formula & symmetry & theory & result \\
\hline
K3CeBi3S8 & R-3m & ML-r²SCAN & optical dielectric constant calculated with r2SCAN 6.29 \\
hexagonal InS & P6_3/mmc & ML-HSE & electronic dielectric constant 6.07 \\